Values estimated by a neural network for known or invented materials.

| Compound | Symmetry | Case | Functional | Remark | Result |
|---|---|---|---|---|---|
| CaGa2Te2S2 | R-3m, no. 166 | - | ML-r2SCAN+rVV10 | without LO-TO splitting | ω_max(Γ) 414 cm-1 |
| Zn7Mo (1 1 0) | Im-3m, no. 229 | - | ML-DFT (r2SCAN) | - | E_surf 1.3 J/m2 |
| Na (110)/fluorite-type SrF2 (110) interface | - | - | ML-r2SCAN+rVV10 with HSE06 band edges | - | electron Schottky barrier 1.8 eV |
| La2Pd2O5 (110)/OsP2 (010) junction | - | - | ML-r2SCAN+rVV10 | this method failed a lab check | work of separation 1.4 J/m2 |
| Ac4Ge3Sb9Rh4 (1 1 2) | P4/mmm, no. 123 | - | ML-DFT (r2SCAN) | - | E_surf 0.8 J/m2 |
| Sr23HgSi8O40 | P2 | - | ML-hybrid DFT (HSE06) | - | estimated electronic band gap 4.0 eV |
| non-crystalline Si0.93Al0.07O1.79N0.11 | - | - | an ML model of a learned potential | - | ρ_mass 2.3 g cm⁻³ |
| Hf6Ag16P7 | Fm-3m, no. 225 | - | ML-DFT (r2SCAN) | - | modulus of rigidity (G) 38 GPa |
| Sr12La4BiSb3Te10 (1 0 0) | Imm2, no. 44 | - | ML-r2SCAN+rVV10 | - | E_surf 0.5 J/m2 |
| TlAuS | P42/nmc | - | ML-DFT (r2SCAN) | - | modulus of rigidity (G) 6 GPa |
| Ca9Pr3Rh4C3N9 (1 1 1) | Cmcm, no. 63 | - | ML-DFT (r2SCAN) | - | work function Φ 2.5 eV |
| non-crystalline Bi20As13Se67 (at.%) | - | - | ML-r2SCAN+D3 | a learned potential made the glass | estimated band gap (tail states excluded) 1.4 eV |
| non-crystalline ZrO2–Al2O3 (98 mol% ZrO2, 2 mol% Al2O3) | - | - | ML-r2SCAN with HSE06's shift | a learned potential made the glass; this method failed a lab check | estimated band gap energy by the Tauc method 5.1 eV |
| MgIr2/Ga2AsP (001) | - | - | ML-DFT (r2SCAN) | - | interfacial energy 0.6 J/m2 |
| Li3Ca2Mg3ZnBi5 | P-1, no. 2 | - | ML-r2SCAN+rVV10 | - | hole eff. mass 0.27 m0 |
| NbSb2 (20-1) on a MgO (100) substrate | - | - | ML-r2SCAN+rVV10 with HSE06 band edges | this method failed a lab check | electron Schottky barrier 4.9 eV |
| amorphous Cu51Si49 oxynitride with 8% N | - | - | ML-hybrid DFT (HSE06) | a learned potential made the glass | estimated band gap Eg including band-tail states 3.9 eV |
| Ta (100)/ML SnO | - | - | ML-r2SCAN+rVV10 | - | unrelaxed work of separation W_sep 2.4 J/m2 |
| C12H16CaNa2N12O16 | C2/m | - | ML-r2SCAN+rVV10 | - | hole eff. mass 15 m0 |
| NdNbO4 | Pbca | - | ML-hybrid DFT (HSE06) | 4f levels left out | estimated electronic band gap 5.1 eV |
| body-centered cubic tantalum | - | isolated Ge solute atom | ML-DFT (r2SCAN) | - | E_sol relative to the pure solute element -0.6 eV |
| a-Ca0.6Y0.4O1.2 on top of ML MoSe2 | - | - | ML-r2SCAN with hybrid band edges | a learned potential made the glass; this method failed a lab check | conduction band offset (CBO, barrier for electrons) 3.0 eV |
| V5Ru6Sb | Cm, no. 8 | - | ML-DFT (r2SCAN) | - | bare plasma frequency ωpl 2.2 eV |
| Ti5Hg3 (1 1 1) | I4/mcm, no. 140 | - | ML-DFT (r2SCAN) | - | E_surf 1.6 J/m2 |
| RbHSeO4 | P212121 | - | ML-DFT (r2SCAN) | - | static dielectric constant κ 5.5 |
| Bi (0001)/C40-type VSi2 (11−21) interface | - | - | ML-r2SCAN+rVV10 | this method failed a lab check | work of separation 0.9 J/m2 |
| non-crystalline (SnO2)0.565(SiO2)0.305(Ta2O5)0.096(Al2O3)0.034 | - | - | ML-DFT (r2SCAN) | a learned potential made the glass | low-frequency dielectric constant 11 |
| BaS3 | P-421m | Cl on S's site, in the growth that favours it most | ML-r2SCAN with HSE06 band edges | further charges may be stable | E_form (EF at midgap) 1.1 eV |
| Nb (110)/C (111) (diamond type) interface | - | - | ML-r2SCAN+rVV10 with HSE06 band edges | - | electron Schottky barrier 4.0 eV |
| Sc4Ta2Ge3C3 | C2/c | (10-2) surface | ML-RPBE | - | adsorption energy of atomic hydrogen at the GGA-RPBE level -0.4 eV |
| Ni3Sb2 | Pnma, no. 62 | - | ML-DFT (PBEsol) | - | estimated electronic band gap 0.0 eV |
| ZnY7 | P4/mmm, no. 123 | - | ML-DFT (r2SCAN) | - | electrical resistivity at 300 K 106 μΩ·cm |